# A fitted model's guesses for known or invented materials (not first-principles results)

ML-r2SCAN shifted to the HSE06 gap + spin-orbit coupling predicts that AgY(SO₄)₂ (space group R-3) has an onset of direct absorption at 1 per μm of 6.29 eV.